Formula	Functional	Contact potential difference (CPD) [eV]
Mo₂GaC(101̄0)/Pd₄Se(001) interface	ML-r²SCAN+rVV10	-0.44
HfRu(111)/Au(100) interface	ML-r²SCAN+rVV10	-0.96
I4/mmm HfH2(112) on Pm-3m HoMg(110)	ML-r²SCAN+rVV10	-0.58
R-3m Ti8C5(0001) on Fm-3m Ag(111), fit 2	ML-r²SCAN+rVV10	0.33
In(001)/Al(100) interface	ML-r²SCAN+rVV10	-0.30
Fm-3m Pt(111) on Pmmn Ag3Sn(001), fit 4	ML-r²SCAN+rVV10	1.45
Mg(0001)/Cu(110) interface, coincidence cell 4	ML-r²SCAN+rVV10	-0.68
Pm-3m MgAg(111) on P-3m1 Sb2Te(0001)	ML-r²SCAN+rVV10	-0.60